In place of calculations or measurements, all entries below give a machine-learned model's estimate of what the named method would yield. Some random noise has been added.

We consider a single Al atom replacing Si where HfGe2 meets Si(110) (remark: an idealized interface), for which the ML-r2SCAN interfacial segregation energy is -1.69 eV.
For Na(110) on TaN-terminated TaN(0001) (ε-TaN structure) with 2.1e14 atoms/cm² of C between them (remark: this method has passed no lab check, and failed one on pairs that react), the impurity-modified work of separation at the ML-r2SCAN+rVV10 level of theory is 1.93 J m-2.
In the ML-r2SCAN description of the Co_i defect at the interface between Ir and Si(100) (remark: an idealized interface), the solute segregation energy (energy with the dopant at its preferred interface site less that with it in the semiconductor) is -1.94 eV.
Result for the N$_{As}$–Sb$_{As}$ center in zincblende BAs, ML-HSE06 level, binding energy of the complex for neutral pair from neutral constituents (energy cost of separating the pair): 1.2 eV.
With exchange and correlation described by ML-HSE06, the binding energy Eb for neutral pair from neutral constituents (energy released on pairing) for the Ta_Ga–Ag_i complex in CuAu-type In0.5Ga0.5As (compositionally ordered alloy) is 0.7 eV.
The ML-HSE06 binding energy Eb (energy released on pairing) for neutral pair from neutral constituents for Cl on Sb's site next to interstitial Pd in zinc-blende GaSb (F-43m) is 0.77 eV.
ML-r2SCAN puts the bulk-to-interface transfer energy (dopant energy at the best interface site minus that in the semiconductor) for the Te_Ge substitutional defect at the interface of Ge(110) with an overlayer of Ni3Si (remark: an idealized interface) at -2.1 eV.
In the case of Zr-terminated SrZrO3(101) (orthorhombic perovskite structure) coated with Cr(110), with O at an areal density of 11.9 nm^-2 at the boundary (remark: not checked against measurements), the relaxed separation energy per unit area from ML-r2SCAN is 0.9 J m-2.
Modelling Si on As's site next to interstitial Al in zinc-blende AlAs (F-43m) with ML-HSE06, one finds that the complex binding energy for neutral pair from neutral constituents (energy released on pairing) is 2.4 eV.
With ML-HSE06, the association energy (neutral defects, positive if bound) for a Sc–Zn defect pair (Scᵢ–Zn_Si) in zinc-blende Si₀.₅Ge₀.₅ (#216, chemically ordered alloy) is about 2.3 eV.
With ML-r2SCAN, the relaxed work of separation (cost per unit area of detaching the film, with the impurity on the more favourable face) for the Au(111)/W2C(111) (ζ-Fe2N structure) junction incorporating 3.1 atoms/nm² of B (remark: not checked against measurements) is about 2.03 J m-2.
For a system consisting of Te on the Ge sublattice at the buried interface of PdGe (MnP type)-covered Ge(111) (remark: an idealized interface), the ML-r2SCAN segregation energy (energy change on moving the dopant from inside the semiconductor to its most stable interface site) is -2.15 eV.
The predicted segregation energy (minimum dopant energy over interface sites minus its energy within the semiconductor) for an interface between Pt2Ge (Fe2P type) and Si(111) containing Zn on the Si sublattice (remark: an idealized interface), using ML-r2SCAN, is about -1.6 eV.
